Estimated by a model fitted to DFT

At the ML-r²SCAN+rVV10 level, trigonal Sb2Te (0001) on top of cubic BAs (111)B (remark: this method failed a lab check: work of separation) shows a W_sep of 0.51 J m⁻².
According to ML-r²SCAN+rVV10, cubic Nb3Sn (110) on top of cubic ZrRu (110) has a W_sep of 3.96 J m⁻².
At the ML-r²SCAN+rVV10 level, cubic ScSb (100) on top of monoclinic Pt3Si (11-1) shows a W_sep of 2.17 J m⁻².
At the ML-r²SCAN+rVV10 level, monoclinic Nb2Se3 (10-1) on top of cubic Sc4C3 (110) (remark: this method failed a lab check: work of separation) shows a W_sep of 1.99 J m⁻².
According to ML-r²SCAN+rVV10, Imm2 Cu2GeTe3(121) on P-31m BaSb2O6(11-20) (remark: this method failed a lab check: work of separation) has a W_sep of 1.05 J m⁻².
At the ML-r²SCAN+rVV10 level, orthorhombic Ag3Sn (001) on top of bcc Mo (100) shows a W_sep of 3.31 J m⁻².
According to ML-r²SCAN+rVV10, cubic Sc3InN (100) on top of ε-Cu15Si4 (100) has a W_sep of 2.82 J m⁻².
According to ML-r²SCAN+rVV10, hexagonal YCu5 (10-10) on top of α2-Ti3Al (0001) has a W_sep of 3.3 J m⁻².
At the ML-r²SCAN+rVV10 level, perovskite LaRhO3 (100) on top of cubic ZnSe (110) shows a W_sep of 1.45 J m⁻².
According to ML-r²SCAN+rVV10, a film of Ru (0001) on ReB2 (10−10) (remark: this method has passed no lab check, and failed one on pairs that react) has a W_sep of 5.26 J m⁻².
At the ML-r²SCAN+rVV10 level, Pm-3m PaIr3(100) on Cmcm HfSi2(010) shows a W_sep of 5.74 J m⁻².
At the ML-r²SCAN+rVV10 level, tetragonal BaTe2 (100) on top of trirutile MgTa2O6 (100) shows a W_sep of 0.54 J m⁻².
According to ML-r²SCAN+rVV10, fcc Au (110) on top of hexagonal Zr (10-11) has a W_sep of 4.08 J m⁻².
According to ML-r²SCAN+rVV10, tetragonal MnPd (001) on top of cubic NaCl (100) (remark: this method failed a lab check: work of separation) has a W_sep of 0.59 J m⁻².
According to ML-r²SCAN+rVV10, tetragonal FePt (001) on top of cubic ThN (111) has a W_sep of 4.36 J m⁻².
At the ML-r²SCAN+rVV10 level, tetragonal Ti2N (110) on top of rhombohedral KErS2 (0001) (remark: this method failed a lab check: work of separation) shows a W_sep of 1.06 J m⁻².